Crystal; Space group; Method; Electron-phonon resistivity at 300 K [μΩ-cm]
Al7GaZn4; #164; ML-r2SCAN meta-GGA; 4.7
Zr6In11Co2TcMo3; Cmmm; ML-r2SCAN meta-GGA; 60
Au4Ga2Rh; #65; ML-r2SCAN meta-GGA; 19.5
Cr2GaH7V3; #164; ML-r2SCAN meta-GGA; 36.9
Hf4Pd9Zn4Zr3; #2; ML-r2SCAN meta-GGA; 76
Sn4Bi; R-3m; ML-r2SCAN meta-GGA; 15.8
Cu2GeNb; #123; ML-DFT (PBEsol); 12.8
B2NiRh2Si2; #71; ML-r2SCAN meta-GGA; 26.3